Values estimated by a neural network for possibly hypothetical materials

Compound & Functional & Remark & Barrier height Φ$_{Bn}$ [eV] \\
\hline
tungsten mononitride (10$\bar{1}$2) [P$\bar{6}$m2] contact on BaAl$_2$Te$_4$(100) [P4/nbm], lattice match 2 & ML-r²SCAN+rVV10 with HSE06 band edges & this method failed a lab check & 0.6 \\
molybdenum monocarbide (11$\bar{2}$0) [P$\bar{6}$m2] contact on potassium telluride (111) [Fm$\bar{3}$m] & ML-r²SCAN+rVV10 with HSE06 band edges & this method failed a lab check & 0.4 \\
Fd-3m LaMg2(111) on Fm-3m SrCl2(111) & ML-r²SCAN+rVV10 with HSE06 band edges & this method failed a lab check & 1.4 \\
titanium monosilicide (110) [Pnma] contact on yttrium orthosilicate (11$\bar{1}$) [C2/c] & ML-r²SCAN+rVV10 with HSE06 band edges & this method failed a lab check & 2.1 \\
tantalum nitride (10$\bar{1}$0) [P$\bar{6}$2m] contact on thorium disulfide (001) [Pnma] & ML-r²SCAN+rVV10 with HSE06 band edges & this method failed a lab check & 0.1 \\
Pm-3m TiRu(110) on P42/mnm Bi2MgO6(101) & ML-r²SCAN+rVV10 with HSE06 band edges & this method failed a lab check & -1.0 \\
titanium diselenide (0001) [P$\bar{3}$m1] contact on copper aluminum oxide (01$\bar{1}$2) [R$\bar{3}$m] & ML-r²SCAN+rVV10 with HSE06 band edges & this method failed a lab check & 2.6 \\
titanium(0001) [P6$_3$/mmc] contact on lithium antimonide (110) [Fm$\bar{3}$m], lattice match 4 & ML-r²SCAN+rVV10 with HSE06 band edges & this method failed a lab check & 0.1 \\
platinum digermanide (110) [Pnnm] contact on Ba$_2$HfS$_4$(001) [I4/mmm] & ML-r²SCAN+rVV10 with HSE06 band edges & this method failed a lab check & -0.3 \\
nickel carbide (01$\bar{1}$2) [R$\bar{3}$c] contact on magnesium oxide (100) [Fm$\bar{3}$m] & ML-r²SCAN+rVV10 with HSE06 band edges & this method failed a lab check & 3.1 \\
lanthanum bismuthide (100) [Fm$\bar{3}$m] contact on lithium oxide (111) [Fm$\bar{3}$m] & ML-r²SCAN+rVV10 with HSE06 band edges & this method failed a lab check & 4.0 \\
NbAu$_2$(10$\bar{1}$1) [P6/mmm] contact on calcium sulfide (100) [Fm$\bar{3}$m], lattice match 2 & ML-r²SCAN+rVV10 with HSE06 band edges & this method failed a lab check & 0.9 \\
P-3m1 PdTe2(0001) on I4/mmm Sr2ZnN2(110) & ML-r²SCAN+rVV10 with HSE06 band edges & this method failed a lab check & 0.7 \\
tantalum phosphide (001) [I4$_1$md] contact on iron disilicide (110) [Cmce] & ML-r²SCAN+rVV10 with HSE06 band edges & this method failed a lab check & 1.1 \\
palladium silicide (10$\bar{1}$0) [P$\bar{6}$2m] contact on magnesium orthogermanate (110) [Fd$\bar{3}$m] & ML-r²SCAN+rVV10 with HSE06 band edges & this method failed a lab check & 1.7 \\
Cmcm CaTi2O4(001) on F-43m AlSb(110) & ML-r²SCAN+rVV10 with HSE06 band edges & this method failed a lab check & 1.0 \\
aluminum diboride (0001) [P6/mmm] contact on silicon nitride (10$\bar{1}$0) [P31c] & ML-r²SCAN+rVV10 with HSE06 band edges & this method failed a lab check & 4.0 \\
yttrium phosphide (100) [Fm$\bar{3}$m] contact on strontium metaantimonate (10$\bar{1}$1) [P$\bar{3}$1m] & ML-r²SCAN+rVV10 with HSE06 band edges & this method failed a lab check & 0.7 \\
indium monotelluride (111) [Fm$\bar{3}$m] contact on tungsten diselenide (0001) [P6$_3$/mmc] & ML-r²SCAN+rVV10 with HSE06 band edges & this method failed a lab check & 0.5 \\
bismuth(0001) [R$\bar{3}$m] contact on CaPdF$_6$(01$\bar{1}$2) [R$\bar{3}$] & ML-r²SCAN+rVV10 with HSE06 band edges & this method failed a lab check & 0.7 \\
R-3m MoB2(10-14) on P21/m ZrS3(001) & ML-r²SCAN+rVV10 with HSE06 band edges & this method failed a lab check & 0.3 \\
YPt$_2$(111) [Fd$\bar{3}$m] contact on magnesium antimonide (0001) [P$\bar{3}$m1] & ML-r²SCAN+rVV10 with HSE06 band edges & this method failed a lab check & 0.1 \\
neodymium(0001) [P6$_3$/mmc] contact on molybdenum diselenide (0001) [P6$_3$/mmc] & ML-r²SCAN+rVV10 with HSE06 band edges & this method failed a lab check; 4f levels left out & 0.5 \\
Ta$_4$AlC$_3$(0001) [P6$_3$/mmc] contact on strontium titanate (100) [Pm$\bar{3}$m] & ML-r²SCAN+rVV10 with HSE06 band edges & this method failed a lab check & 0.2 \\